README: all listed values are machine-learned estimates of what the stated method would give and should not be cited as calculations or measurements. Some random noise has been added.

We consider the dopant-decorated vacancy Sn3NV in elemental silicon-I (remark: all defects neutral), for which the ML-predicted hybrid DFT (HSE06) overall binding energy is about 4.65 eV.
In the case of diamond cubic silicon containing one Nb atom in an interstitial position attached to a vacancy with two Bi on neighbouring lattice sites, the interstitial trapping energy (energy before capture minus energy after, neutral charge states throughout) from ML-predicted hybrid DFT (HSE06) is 2.2 eV.
Note on interstitial Al next to interstitial S in diamond cubic Si (Fd-3m): binding energy (positive if they attract) (between neutral defects) with ML-predicted hybrid DFT (HSE06) is about 0.89 eV.
With exchange and correlation described by ML-predicted hybrid DFT (HSE06), the association energy (positive = bound) for neutral pair from neutral constituents for palladium on a lattice site paired with palladium on a lattice site in diamond-cubic Ge is about 0.45 eV.
System: Mg on Ge's site next to interstitial Ta in zinc-blende SiGe (F-43m, an ordered alloy); functional: ML-predicted hybrid DFT (HSE06); E_bind for neutral defects (positive means attraction): 2.0 eV.
The value we adopt for the ML-predicted hybrid DFT (HSE06) total complex binding energy (summed formation energies of the neutral constituents minus that of the neutral cluster) of the dopant-decorated vacancy TeGaV in diamond cubic silicon (Fd-3m) is 4.3 eV.
[ML-predicted hybrid DFT (HSE06)] The association energy (positive if bound) for neutral pair from neutral constituents for Mn on a lattice site next to interstitial Pd in diamond cubic elemental silicon is about 1.98 eV.
This section concerns the O_i–Zr_Si complex in Si, whose binding energy Eb (> 0 is attractive) for neutral defects in ML-predicted hybrid DFT (HSE06) is 1.20 eV.
If ML-predicted hybrid DFT (HSE06) is used for a vacancy decorated with two Bi on adjacent substitutional sites in diamond cubic Si (Fd3̄m) with an extra Sc atom between lattice sites attached, the resulting interstitial binding energy (relative to the existing neutral cluster and a distant neutral interstitial, positive if bound) is 2.0 eV.
Within the ML-predicted hybrid DFT (HSE06) approximation, the binding energy (positive if they attract) (between neutral defects) for the Cu-Ba pair (Cu_i–Ba_Si) in diamond cubic Si (Fd-3m, cubic) takes the value 1.98 eV.
The ML-predicted hybrid DFT (HSE06) number for the pairing energy (neutral pair from neutral constituents, positive means attraction) of a nearest-neighbor S(i)–Au(i) pair in zinc-blende Si0.5Ge0.5 (F-43m, ordered arrangement of the alloy atoms) is about 1.0 eV.
We report the ML-predicted hybrid DFT (HSE06) binding energy (positive if they attract) (between neutral defects) for B on Ge's site next to Sn on Si's site in zinc-blende SiGe (F-43m, an ordered alloy) as -0.1 eV.
What does ML-predicted hybrid DFT (HSE06) give for the interstitial-to-cluster binding energy of diamond cubic Si (Fd-3m) containing the Ta interstitial attached to a vacancy whose nearest neighbours include one S (remark: all defects neutral)? 3.0 eV.
We report the ML-predicted hybrid DFT (HSE06) pairing energy (energy cost of separating the pair) for neutral pair from neutral constituents for a pair made of Sc at an interstitial site and a substitutional S atom in Si-I as 1.3 eV.
For reference, the ML-predicted hybrid DFT (HSE06) incremental binding energy (separate cluster and interstitial minus the combined complex, all neutral) for diamond-cubic Ge (Fd-3m) containing Ni at an interstitial site attached to a vacancy with two Ga on neighbouring lattice sites is 3.2 eV.
The ML-predicted hybrid DFT (HSE06) value of the binding energy (positive if they attract) (between neutral defects) for a defect pair of Hf replacing Ge and Bi replacing Si in zinc-blende SiGe (F-43m, an ordered alloy) is 1.2 eV.
